## tetragonal CuInSe2(110)/cubic Si(100)
ML-r²SCAN+rVV10 results
remark: this method failed a lab check
W_sep: 1.42 J/m^2

## Sr(001) bonded to NaTaO3(120) (orthorhombic perovskite structure)
ML-r²SCAN+rVV10 with HSE06 band edges results
E_c − E_F at the interface: -0.32 eV

## AlPdSrF7 in Fm-3m, no. 225
ML-r²SCAN+U and HSE06 results
electronic dielectric constant: 2.14

## TiPt3/AlAs(001) contact
ML-r²SCAN with HSE06 band edges results
remark: this method failed a lab check
E_c − E_F at the interface: 0.94 eV

## film of hexagonal Hf5Al3N(10-10) on zircon-type CaCrO4(101)
ML-r²SCAN+rVV10 with HSE06 band edges results
remark: this method failed a lab check
E_c − E_F at the interface: 0.11 eV

## Ti25Te48 in P63/mmc
ML-r²SCAN results
formation energy: -0.79 eV/atom

## Na3LaO3 in P21/c, Co on Na's site
ML-r²SCAN with HSE06 band edges results
remark: further charges may be stable
acceptor level (0/-) above E_v: 3.89 eV

## Ni host with Tl solute at T = 600 K
ML-r²SCAN results
segregation free energy at grain boundaries (ΔF_seg): -0.98 eV

## LiZnP in P4/nmm
ML-HSE results
estimated energy band gap: 1.73 eV

## La2Y9Zn3Pd2Rh6 in P4/mmm
ML-r²SCAN results
bulk modulus B_0: 83 GPa

## SiAlON glass (24.4 at.% Si, 15 at.% Al, 39.4 at.% O and 21.2 at.% N)
ML-HSE results
remark: a learned potential made the glass
estimated bandgap energy with band tails included: 4.55 eV

## MnNa3H5 in I4/mcm, no. 140
ML-r²SCAN and HSE06 results
static dielectric constant: 10.2

## Re3Mo/a-HfO2 gate stack
ML-r²SCAN results
remark: a learned potential made the glass
work of adhesion W_ad for rigid separation: 2.83 J/m^2

## Au3Ga/a-ZrO2 gate stack, with 7 O/nm² at the interface
ML-r²SCAN results
remark: a learned potential made the glass
work of adhesion W_ad for rigid separation: 3.52 J/m^2

## cubic CuBr(110)/cubic Si(110), lattice match 2
ML-r²SCAN+rVV10 with HSE06 band edges results
barrier height for holes going from CuBr to Si: -0.56 eV

## TlHgPS4 in P21/m
ML-HSE results
electronic dielectric constant: 5.93